Properties predicted by machine learning for materials that may not exist:

When Y2Mg9Ir6Au7 (R3m) is calculated with ML-r2SCAN meta-GGA, the formation energy is -0.53 eV/atom. When GaAs0.125P0.875/AlAs on Al0.1875Ga0.8125As(001) is calculated with ML-HSE06 with spin–orbit coupling (remark: this method failed a lab check), the electron barrier from the first layer into the second is 0.02 eV.